{"compound": "cubic YSe(100) grown on monoclinic TiS3(001)", "method": "ML-r²SCAN+rVV10", "remark": "this method failed a lab check", "ideal work of separation (W_sep) [J/m2]": 1.7}